Learned estimates of DFT results (not calculations)

ML-r²SCAN run on monoclinic Hf2Ga2B2MoPd (space group P21/m, #11) finished: formation energy = -0.7 eV/atom
ML-r²SCAN run on rhombohedral SnNi2Mg4Ge2 (01-18) (space group R3m, #160) finished: surface energy = 1.0 J/m2
ML-HSE06 run on tetragonal La5Sb2Te (space group P4/mmm, #123) finished: estimated band gap = 0.0 eV
ML-r²SCAN run on tetragonal Ag4MnMg14LiSb2 (space group I4/mmm, #139) finished: plasma frequency = 3.9 eV
ML-r²SCAN run on tetragonal BiRh6Ba (110) (space group P4/mmm, #123) finished: work function = 3.2 eV
ML-r²SCAN run on tetragonal Rh6Co5Ge (112) (space group P4/mmm, #123) finished: surface energy = 2.0 J/m2
ML-r²SCAN run on NiAl on Ge(111) finished: interface energy = 1.1 J/m²
ML-HSE06 + SOC run on Zn0.375Cd0.625Se/In0.6875Al0.3125As0.625P0.375 on InP(001) (remark: this method failed a lab check) finished: hole barrier from the first layer into the second = -0.5 eV
ML-r²SCAN run on monoclinic Rh2NiFe2Ti10 (40-1) (space group C2/m, #12) finished: work function = 3.7 eV
ML-r2SCAN+rVV10 with HSE06 band edges run on F-43m AlP(111)A on P63/mmc MoSe2(0001) finished: valence offset (film less substrate) = 0.2 eV
ML-r²SCAN run on Pt6InAs (space group P4/mmm) finished: plasma frequency = 2.6 eV
ML-r²SCAN run on amorphous Mg51Sb49 oxide (remark: a learned potential made the glass) finished: estimated gap with tail states = 2.9 eV
an ML model of a dielectric-dependent hybrid + SOC run on β-Al0.75In0.5Ga0.75O3/β-(AlxGa1−x)2O3 (x = 0.375) heterojunction on β-Al1.5Ga0.5O3(−201) (remark: this method failed a lab check) finished: hole barrier from the first layer into the second = 0.5 eV
ML-r2SCAN+rVV10 run on La(111) on top of sinoite-structured Si2N2O(110) (remark: this method failed a lab check) finished: work of separation = 2.5 J/m²
ML-HSE06 run on orthorhombic ordered Mg0.5Cd0.5Te (104) (space group Amm2, #38), from the bulk band edges finished: ionization energy = 5.9 eV
ML-r2SCAN+rVV10 with HSE06 band edges run on monolayer BiOBr on Al(100) (remark: this method failed a lab check) finished: electron barrier = -0.3 eV
ML-r2SCAN with HSE06 band edges run on tetragonal NbGaSr2O6 (space group I4/m, #87), Li_Sr (remark: further charges may be stable) finished: transition level above valence band (0/-1) = 0.7 eV
an ML model of a dielectric-dependent hybrid + SOC run on SrxPb1−xZrO3 (x = 0.5)/SrSnO3 heterojunction on Ba0.5Sr0.5ZrO3(001) (remark: this method failed a lab check) finished: electron barrier from the first layer into the second = -1.8 eV
ML-r²SCAN run on hexagonal Al2Pd6P (space group P-62m, #189) finished: phonon-limited resistivity at 300 K = 18 μΩ cm
ML-r2SCAN+rVV10 run on monoclinic Hf2InTe4 (space group P2/m, #10) (remark: without LO-TO splitting) finished: highest zone-center phonon frequency = 184 cm-1
ML-r²SCAN run on monoclinic Ti2TlRb5O7 (space group P21, #4), temperature: 300 finished: mean lattice thermal conductivity with one isotope of each element at 300 K by the Boltzmann equation in r2SCAN = 0.5 W/(m K)
ML-r²SCAN run on La3NiB (space group Pm-3m), (111) surface finished: work function = 2.8 eV
ML-r²SCAN run on AgNb gate on ZrO2 (remark: a learned potential made the glass; this method failed a lab check) finished: effective work function = 3.9 eV
ML-r2SCAN+rVV10 run on monolayer Sb2Te3 on Ni(111) finished: unrelaxed work of separation = 1.6 J/m²